# A fitted model's guesses for real and hypothetical materials (not calculations)

We ran an ML model of the study of a defect (r²SCAN+rVV10, against HSE06's band edges, with one trapped carrier's self-interaction removed) on Ge_Sb in Sr₅Sb₂O₂ (Ima2) (remark: further charges may be stable) and found that its ΔEf of the defect at midgap under optimal growth conditions for its formation is 0.39 eV.

When the AlₓGa₁₋ₓN (x = 0.625)–CdₓZn₁₋ₓO (x = 0.125) heterointerface on GaN(0001) is calculated with ML-HSE06+SOC (remark: this method failed a lab check), the ΔEc (Cd₀.₁₂₅Zn₀.₈₇₅O relative to Al₀.₆₂₅Ga₀.₃₇₅N) is -1.43 eV.

When Cu5GaO4 (P1) is calculated with ML-r2SCAN, the estimated bandgap is 0.05 eV.

We ran ML-r2SCAN on GaAg₃I₄ (Cmcm) and found that its static dielectric constant ε0 is 11.9.

We ran ML-HSE06 on a learned potential's paths on migration of the calcium vacancy in La₂CaB₁₀O₁₉ (C2) (ion charge: 2, path: the easiest) and found that its activation energy for migration is 3.38 eV.

We ran ML-HSE06+SOC on the InAs–In₀.₆₂₅Ga₀.₃₇₅As₀.₆₈₇₅Sb₀.₃₁₂₅ heterointerface on In₀.₈₇₅Al₀.₁₂₅As(001) (remark: this method failed a lab check) and found that its ΔEv (InAs relative to In₀.₆₂₅Ga₀.₃₇₅As₀.₆₈₇₅Sb₀.₃₁₂₅) is -0.28 eV.

We ran ML-BEEF-vdW, on RPBE's structures on a (121)-oriented surface of WMo₄ (I4/m) and found that its H adsorption energy (BEEF-vdW) is -0.67 eV.

When PtCuBe4 (F-43m) is calculated with ML-r2SCAN, the E_f is -0.41 eV/atom.

When Pt₃Sb deposited on a-ZrO₂ is calculated with ML-r2SCAN (remark: a learned potential made the glass), the unrelaxed interfacial separation energy per unit area is 0.61 J m⁻².

We ran ML-r²SCAN+rVV10 on Cd₂Ba₂As₂O (I4/mmm) (at a temperature of 300 K) and found that its κL (isotopically pure) is 2.57 W/mK.

When V_U[0] in U₄GaSi₄Ni₇ (I4/mmm) (uranium chemical potential at its upper limit) is calculated with ML-r2SCAN, the defect formation enthalpy ΔHf is 2.94 eV.

We ran ML-r²SCAN+rVV10 with HSE06 band edges on Pm-3n Nb3Te(100) on Fm-3m MnS(100) (remark: this method failed a lab check) and found that its barrier height ΦBn is 1.39 eV.

We ran ML-r²SCAN+rVV10 on Cr(110) bonded to LaInO₃(010) (remark: this method failed a lab check) and found that its interfacial work of separation is 3.26 J m⁻².

When Mg₃As₂O₈ (Cmce) is calculated with ML-r2SCAN, the direction-averaged coefficient of linear thermal expansion (CLTE) at 300 K is 8.4 ×10⁻⁶ K⁻¹.

When Zn0.6875Cd0.3125Se/Hg0.0625Mg0.9375S0.8125Se0.1875 on Ge(110) is calculated with ML-HSE06+SOC (remark: this method failed a lab check), the ΔEc (Hg₀.₀₆₂₅Mg₀.₉₃₇₅S₀.₈₁₂₅Se₀.₁₈₇₅ relative to Zn₀.₆₈₇₅Cd₀.₃₁₂₅Se) is 0.45 eV.

When C on As's site in NaCdAlAs2 (Cmc21) is calculated with ML-r²SCAN with HSE06 band edges (remark: further charges may be stable), the (1-/0) acceptor level above the valence band is 0.05 eV.

We ran ML-r²SCAN+rVV10 with HSE06 band edges on the tetragonal CdGeAs₂(101)/monoclinic As₂Te₃(001) interface and found that its ΔEv (CdGeAs₂ relative to As₂Te₃) is 0.03 eV.

When Bi₄Ni₂CoTi (P-3m1) is calculated with ML-r²SCAN+rVV10, the estimated bandgap is 0.00 eV.

We ran ML-r²SCAN with HSE06 band edges on Sc3In on ZnO(000-1) (remark: this method failed a lab check) and found that its barrier height ΦBn is -0.16 eV.

When Cu₂Mg₂Ca (P4/mbm) is calculated with ML-r2SCAN, the E_f is -0.04 eV/atom.

When Ag2HgSnSeS3 (Cm) (at 300 K) is calculated with ML-r2SCAN, the κL (isotopically pure) is 0.37 W/mK.

When Mn8WSi15O40 (P-1) is calculated with ML-HSE06, the estimated bandgap is 2.85 eV.

We ran ML-r2SCAN on Ga₂Hf₄As₂Se₂SO (P4mm) and found that its K0 is 99 GPa.

When the Si₁₋ₓGeₓ (x = 0.375)–Si₀.₈₇₅Ge₀.₀₆₂₅Sn₀.₀₆₂₅ heterointerface on GaAs₀.₅P₀.₅(110) is calculated with ML-HSE06+SOC (remark: this method failed a lab check), the ΔEc (Si₀.₈₇₅Ge₀.₀₆₂₅Sn₀.₀₆₂₅ relative to Si₀.₆₂₅Ge₀.₃₇₅) is -0.19 eV.